Estimated by a model fitted to DFT

The complex formed by vanadium at an interstitial site and nitrogen substituting for oxygen in monoclinic HfO2 was studied in ML-predicted HSE, where its binding energy (positive if they attract) (N_O(+4) + vanadium_i(+3) → N_O–vanadium_i(+7)) equals -1.98 eV.